These notes report only estimates from a machine-learned model of what the named methods would give, not calculations or measurements. Some random noise has been added.

Going by ML-predicted r2SCAN, the segregation energy (dopant energy at the best interface site minus that inside the semiconductor) for N occupying one Si site at the interface of V3Ge on Si(111) (remark: an idealized interface) should be -3.4 eV.
The pair binding strength (energy by which the neutral pair lies below its separate neutral constituents) obtained with ML-predicted HSE06 for a defect pair in silicon with O at a site normally held by Si next to one Sr atom in place of a host Si atom is 3.2 eV.
For interstitial Ti and a substitutional O atom in adjacent positions in the Ge (Fd-3m) lattice (remark: all defects neutral), ML-predicted HSE06 gives the defect-pair binding energy as 3.3 eV.
Estimated binding energy (energy released when two neutral defects form a neutral pair) for a single Hf interstitial immediately neighbouring one Nb atom in an interstitial position in SiGe, ordered as zinc blende (the real alloy is random) (ML-predicted HSE06): 1.1 eV.
When a single W interstitial in the first coordination shell of one S atom in place of a host Si atom in Si (Fd-3m) is treated with ML-predicted HSE06, the neutral complex binding energy is 0.9 eV.
[ML-predicted r2SCAN] The segregation energy per atom (most stable interface position minus a position inside the semiconductor) for substitutional Al at the interface of Si(110) with an overlayer of Hf (remark: an idealized interface) is -1.76 eV.
The entry for one Nb atom in an interstitial position at the interface of Si(001) with an overlayer of PtGe2 (CaCl2 type) (remark: an idealized interface) records the ML-predicted r2SCAN solute segregation energy (energy with the dopant at its preferred interface site less that with it in the semiconductor) as about -2.0 eV.
ML-predicted HSE06 predicts the neutral binding energy (referenced to the two isolated neutral defects, positive if pairing is favoured) for the 1NN complex of substitutional Ag on the W site with one Li atom adsorbed on the sheet in monolayer WSe2 to be 2.29 eV.
For Br on the Si sublattice and Ba occupying one Ge site on neighbouring sites in SiGe, the ML-predicted HSE06 pair stabilization energy (energy saved by combining two neutral defects into a neutral complex) is about 3.4 eV.
